These calculated values have been blurred a little, so none is exact

Within approximate HSE06 hybrid DFT, Al on Hf's site next to Al on Hf's site in HfO2 (Pca21) (remark: the host may rearrange around Al_Hf–Al_Hf(0)) is found to have a (2-/0) CTL above the VBM of 1.46 eV.
Within approximate HSE06 hybrid DFT, the Se–Ti complex (Se_S–Ti_Mo) in 2H-MoS2 is found to have a (2-/-) CTL below the CBM of 1.2 eV.
Within approximate r2SCAN meta-GGA, diffusion of interstitial K in ordered crystalline InGaZnO4 (1+ charge state) (remark: r2SCAN's barrier changed by -0.36 eV from the smaller supercell to the larger, so it may not be converged in the cell's size; In r2SCAN a form with the displaced host atom further from the guest, or the host further rearranged, lies up to 0.2 eV below the lowest compact form) is found to have a [0 1 0] migration barrier of 0.7 eV.
Within approximate HSE06 hybrid DFT, the B–B complex (B_Ge–B_Si) in zinc-blende Si0.5Ge0.5 (modeled as an ordered alloy) (remark: B_Si(-1) can rearrange into a lower defect) is found to have an E_bind (Fermi level at the valence band maximum, energy released on pairing) of -1.23 eV.
The As–S complex (As_C–S_C) in cubic C (Fd-3m, no. 227) was studied in approximate HSE06 hybrid DFT (remark: As_C–S_C(+3) may not be converged), where its E_bind (As_C• + S_C•• ⇌ (As_C–S_C)•••, energy released on pairing) equals -3.56 eV.
Within approximate HSE06 hybrid DFT, the Cd–P complex (Cd_In–P_In) in zinc-blende InP is found to have an E_bind (neutral defects, energy released on pairing) of 1.72 eV.
Diffusion of interstitial Pt in monoclinic ZrO2 (neutral charge state) was studied in approximate r2SCAN meta-GGA (remark: The lowest form's or the saddle's largest moves, in the smaller cell and then in HSE06, add up to over 0.8 Å, so HSE06's value is less sure), where its migration barrier in the (1 0 0) plane equals 2.73 eV.
Within approximate HSE06 hybrid DFT, Ti on Si's site next to interstitial C in 4H-SiC (P63mc) is found to have an E_bind (Ti_Si× + C_i′ ⇌ (Ti_Si–C_i)′, energy released on pairing) of 1.77 eV.
Within approximate HSE06 hybrid DFT, Ca vacancy in CaF2 (Fm-3m) is found to have a (2-/-) CTL above the VBM of 1.64 eV.
Within approximate r2SCAN meta-GGA, diffusion of interstitial Pt in zircon-type ZrSiO4 (neutral charge state) is found to have a [0 0 1] migration barrier of 0.42 eV.
The Mo–Zr complex (Mo_In–Zr_In) in bixbyite In2O3 was studied in approximate HSE06 hybrid DFT, where its (2+/3+) CTL below the CBM equals 0.6 eV.
The Zn–Be complex (Zn_Ga–Be_i) in wurtzite GaN was studied in approximate HSE06 hybrid DFT, where its E_bind (Zn_Ga′ + Be_i•• ⇌ (Zn_Ga–Be_i)•, energy released on pairing) equals 1.32 eV.